These calculated values have been blurred a little, so none is exact.

Note on Fm-3m CaSe(100) on P63mc InN(11-20): valence band step from InN to CaSe with approximate r2SCAN+rVV10 with HSE06 band edges is about 0.06 eV.
The approximate r2SCAN number for the migration barrier in the (0 0 1) plane of interstitial Mg diffusion in wurtzite aluminum nitride (+2 charge state) is 1.4 eV.
The approximate r2SCAN+rVV10 with HSE06 band edges result for the conduction band step from PtSTe to ScOBr of 1L-ScOBr/1L-PtSTe is about 0.3 eV.
For the migration barrier in all three dimensions of interstitial Ca diffusion in corundum alumina (+2 charge state), approximate HSE06 yields 3.46 eV.
The migration barrier in all three dimensions obtained with approximate HSE06 for La migration by the interstitial mechanism in ZnSe (F-43m, zinc-blende, charge +3) is about 0.48 eV.
Applied to Y3Si5 on a Si(111) substrate, with As segregated at the interface (remark: this method failed its lab check), approximate r2SCAN with HSE06 band edges gives the φBn as about -0.02 eV.
What does approximate r2SCAN+rVV10 with HSE06 band edges give for the conduction band step from Tm2O2S to Ba4Sb2O of a tetragonal Ba4Sb2O(001)/trigonal Tm2O2S(01-11) stack (remark: 4f levels left out)? about -0.3 eV.
Approximate HSE06 | the F_O–C_O pair in m-hafnium oxide | metastable charge-state transition level (4+/3+) under the CBM | 2.7 eV
Estimated unrelaxed interfacial separation energy per unit area for the AgTa/a-HfO2 interface (remark: a learned potential made the glass) (approximate r2SCAN): about 1.45 J/m².
Going by approximate HSE06, the migration barrier in the (0 0 1) plane for B migration by the interstitial mechanism in MoS2 (P63/mmc, bulk 2H, charge +1) should be about 0.49 eV.
Note on the crystalline ScVC2/a-HfSiO4 interface, with 2 interfacial O atoms per nm² (remark: a learned potential made the glass): unrelaxed interfacial separation energy per unit area with approximate r2SCAN is about 2.33 J/m².
In the approximate HSE06 description of the O_i–In_Ga pair in beta-gallium oxide (C2/m), the charge-state transition level (0/2−) under the CBM is about 1.8 eV.
Using approximate r2SCAN (Ansatz, relaxing), we find that the grain boundary segregation energy per defect for the Σ17(410) Cu GB with O_i at site 1 is about -1.2 eV.
Evaluating the grain boundary segregation energy per defect for a Σ19(331) grain boundary in Cu with C at interstitial site 1 with approximate r2SCAN gives about -0.64 eV.
